According to ML-r2SCAN with HSE06's shift, amorphous P47Na28Sn25 oxide (remark: a learned potential made the glass; this method failed a lab check) has an estimated Eg (Tauc) of 4.56 eV.
At the ML-r2SCAN with HSE06's shift level, amorphous 47.1Ta₂O₅-52.9GeO₂ (mol%) (remark: a learned potential made the glass; this method failed a lab check) shows an estimated Eg (Tauc) of 4.92 eV.
At the ML-r2SCAN with HSE06's shift level, amorphous 24.3Al₂O₃-45.8HfO₂-14.6Y₂O₃-15.3SrO (mol%) (remark: a learned potential made the glass; this method failed a lab check) shows an estimated Eg (Tauc) of 5.68 eV.
According to ML-r2SCAN with HSE06's shift, a-As₁₆Sb₂₆Se₅₈ (remark: a learned potential made the glass; this method failed a lab check) has an estimated Eg (Tauc) of 1.38 eV.
According to ML-r2SCAN with HSE06's shift, a-Si₉Se₇₁S₂₀ (remark: a learned potential made the glass; this method failed a lab check) has an estimated Eg (Tauc) of 1.64 eV.
According to ML-r2SCAN with HSE06's shift, melt-quenched amorphous P–Si–O–N (18.4 at.% P, 13.8 at.% Si, 56.3 at.% O and 11.5 at.% N) (remark: a learned potential made the glass; this method failed a lab check) has an estimated Eg (Tauc) of 6.21 eV.
At the ML-r2SCAN with HSE06's shift level, amorphous 32.8La₂O₃-47.3TiO₂-10.7B₂O₃-9.2Sc₂O₃ (mol%) (remark: a learned potential made the glass; this method failed a lab check) shows an estimated Eg (Tauc) of 4.62 eV.
According to ML-r2SCAN with HSE06's shift, amorphous 88.3Ta₂O₅-5.8Ga₂O₃-5.8ZrO₂ (mol%) (remark: a learned potential made the glass; this method failed a lab check) has an estimated Eg (Tauc) of 4.69 eV.